# ML estimates for possibly hypothetical materials (not first-principles results)

Sc$_{4}$ZrZn$_{5}$ (P4/mmm, #123) / ML-r2SCAN meta-GGA / longitudinal sound velocity: 5.3 km s⁻¹
SbV$_{5}$(PO$_{4}$)$_{6}$ (P1, #1) / ML-r²SCAN+U / longitudinal sound velocity: 7.4 km s⁻¹
Y$_{7}$Pt$_{2}$S$_{2}$ (Imm2, #44) / ML-r2SCAN meta-GGA / longitudinal sound velocity: 4.3 km s⁻¹
Sr$_{2}$LaInTe$_{4}$ (P2/m, #10) / ML-r²SCAN+rVV10 / longitudinal sound velocity: 3.4 km s⁻¹
KLa$_{2}$AuO$_{4}$ (P-1, #2) / ML-r2SCAN meta-GGA / longitudinal sound velocity: 4.1 km s⁻¹
Hf$_{2}$Ag$_{2}$Ga (Cmmm, #65) / ML-r2SCAN meta-GGA / longitudinal sound velocity: 3.9 km s⁻¹
Sn$_{6}$SSe$_{5}$ (C2/m, #12) / ML-r²SCAN+rVV10 / longitudinal sound velocity: 4.0 km s⁻¹
cesium thallium trichloride (I4/mmm, #139) / ML-r²SCAN+rVV10 / longitudinal sound velocity: 2.6 km s⁻¹
Zn(BrO$_{3}$)$_{2}$ (P2$_{1}$, #4) / ML-r2SCAN meta-GGA / longitudinal sound velocity: 3.6 km s⁻¹
tetragonal SmSc4Zn8 (I4/mmm) / ML-r2SCAN meta-GGA / longitudinal sound velocity: 4.9 km s⁻¹
Mg$_{5}$Ga$_{3}$Ge$_{49}$Au$_{7}$ (Fm-3m, #225) / ML-r2SCAN meta-GGA / longitudinal sound velocity: 4.5 km s⁻¹
LaGa$_{3}$O$_{3}$ (P-3m1, #164) / ML-r2SCAN meta-GGA / longitudinal sound velocity: 4.7 km s⁻¹
NiAl2Au (I4/mmm) / ML-r2SCAN meta-GGA / longitudinal sound velocity: 4.8 km s⁻¹
Zr$_{2}$AgAu (Pmma, #51) / ML-r2SCAN meta-GGA / longitudinal sound velocity: 4.4 km s⁻¹
BaO$_{11}$ (I4$_{1}$/amd, #141) / ML-r2SCAN meta-GGA / longitudinal sound velocity: 3.5 km s⁻¹
Sr$_{8}$Ta$_{7}$O$_{24}$ (Fm-3m, #225) / ML-r2SCAN meta-GGA / longitudinal sound velocity: 6.3 km s⁻¹
Rb$_{2}$GeO$_{3}$ (C2/m, #12) / ML-r²SCAN+rVV10 / longitudinal sound velocity: 3.8 km s⁻¹
Ca4Fe2Mo2Ru3O16 (P21) / ML-r²SCAN+U / longitudinal sound velocity: 7.2 km s⁻¹
CoAs2O6 (P-31m) / ML-r²SCAN+U / longitudinal sound velocity: 7.2 km s⁻¹
ordered SrIn$_{0.5}$Ga$_{1.5}$Sn$_{2}$ (P-4m2, #115) / ML-r2SCAN meta-GGA / longitudinal sound velocity: 3.1 km s⁻¹
Y4Mg3Rh2 (P2/m) / ML-r2SCAN meta-GGA / longitudinal sound velocity: 4.3 km s⁻¹
SrTiAlCuPd (I-4m2, #119) / ML-r2SCAN meta-GGA / longitudinal sound velocity: 4.6 km s⁻¹
SrLaGe$_{3}$ (Cmcm, #63) / ML-r2SCAN meta-GGA / longitudinal sound velocity: 3.9 km s⁻¹
SrAlAuP (P2$_{1}$/m, #11) / ML-r2SCAN meta-GGA / longitudinal sound velocity: 4.1 km s⁻¹